# Neural-network predictions for known or invented materials

We ran ML-r²SCAN+rVV10 on a B1 KF(100)/cubic ZnTe(110) stack (remark: this method failed a lab check) and found that its separation work is 0.19 J m⁻².